Estimated by a model fitted to DFT

| compound | functional | work of separation [J m⁻²] |
|---|---|---|
| cubic PbSe(100)/tetragonal KAlF₄(001) interface | ML-r2SCAN+rVV10 | 0.2 |